Formula & Space group & Theory & Distance to the next conduction band of its spin [eV] \\
\hline
FeGeF7 & P21/m & ML-r²SCAN+U & 0.0 \\